crystal & symmetry & system & method & result \\
\hline
ordered Si0.5Sn1.5BiPO8 & P-1 & - & ML-HSE06 & low-frequency dielectric constant 16 \\
C6F6 & P21/c & (100) surface plane & ML-r2SCAN+rVV10 & ionisation energy 7.3 eV \\
Nd15Si4Ge2O6 & Imm2 & (101) surface plane & ML-r2SCAN+rVV10 & surface energy γ 1.1 J/m2 \\
WRh3 in contact with InAlAs2(110) & - & - & ML-r2SCAN & interfacial energy γ 0.7 J/m2 \\